Learned estimates of DFT results for known or invented materials (not calculations).

ML-r²SCANh run on monoclinic In6B (Cm, no. 8) finished: predicted band gap = 0.00 eV